Learned estimates of DFT results for possibly hypothetical materials:

Calculations on LaNi2(110) on a Ca3VN3(001) substrate with ML-r2SCAN+rVV10 with HSE06 band edges (remark: this method failed a lab check) yield a φ_Bn of 0.56 eV.
With ML-r2SCAN+rVV10 with HSE06 band edges, we obtain for P4/mmm TiAl(101) on Ia-3 Mg3P2(110) (remark: this method failed a lab check) a φ_Bn of 0.20 eV.
Calculations on TiH2(101) on a CaO(100) substrate, coincidence cell 2 with ML-r2SCAN+rVV10 with HSE06 band edges (remark: this method failed a lab check) yield a φ_Bn of 1.95 eV.
Calculations on Hf5Si3(10-10) on a BaS(100) substrate with ML-r2SCAN+rVV10 with HSE06 band edges (remark: this method failed a lab check) yield a φ_Bn of 0.07 eV.
Calculations on Pd7Se2(10-1) on a HfO2(011) [Pbca] substrate with ML-r2SCAN+rVV10 with HSE06 band edges (remark: this method failed a lab check) yield a φ_Bn of 2.92 eV.
With ML-r2SCAN+rVV10 with HSE06 band edges, we obtain for P42/mnm IrO2(100) on P4/nmm BiOCl(001), fit 2 (remark: this method failed a lab check) a φ_Bn of 0.51 eV.
Calculations on Co2FeGa(110) on a Zn2SnO4(010) [spinel (110)] substrate with ML-r2SCAN+rVV10 with HSE06 band edges (remark: this method failed a lab check) yield a φ_Bn of 0.31 eV.
Calculations on CrO2(100) on a SiO2(101) [P4_12_12] substrate with ML-r2SCAN+rVV10 with HSE06 band edges (remark: this method failed a lab check) yield a φ_Bn of 4.36 eV.
With ML-r2SCAN+rVV10 with HSE06 band edges, we obtain for Fe(100) on a BaS(100) substrate (remark: this method failed a lab check) a φ_Bn of 0.30 eV.
With ML-r2SCAN+rVV10 with HSE06 band edges, we obtain for PrMg2(110) on a GaSb(100) substrate (remark: this method failed a lab check; 4f levels left out) a φ_Bn of 0.42 eV.
Calculations on P63/mmc Lu(0001) on P63/mmc SrAgP(0001) with ML-r2SCAN+rVV10 with HSE06 band edges (remark: this method failed a lab check) yield a φ_Bn of 0.90 eV.
With ML-r2SCAN+rVV10 with HSE06 band edges, we obtain for Hf(10-10) on a tetragonal SnS2(100) substrate, coincidence cell 3 (remark: this method failed a lab check) a φ_Bn of -0.27 eV.
Calculations on R-3m Bi(0001) on R-3c AlF3(0001) with ML-r2SCAN+rVV10 with HSE06 band edges (remark: this method failed a lab check) yield a φ_Bn of 1.46 eV.
Calculations on TaTe2(20-1) on a KBr(100) substrate with ML-r2SCAN+rVV10 with HSE06 band edges (remark: this method failed a lab check) yield a φ_Bn of 3.77 eV.
Calculations on YMg(110) on a V2O5(001) substrate with ML-r2SCAN+rVV10 with HSE06 band edges (remark: this method failed a lab check) yield a φ_Bn of 0.23 eV.
With ML-r2SCAN+rVV10 with HSE06 band edges, we obtain for Fe(110) on a RbHoS2(10-14) substrate (remark: this method failed a lab check; 4f levels left out) a φ_Bn of 0.58 eV.